Compound & Space group & Theory & Conduction-band spin splitting [meV] \\
\hline
AgRb$_{5}$Sb$_{2}$ & R$\bar{3}$m & ML-r²SCAN + spin-orbit coupling & 0 \\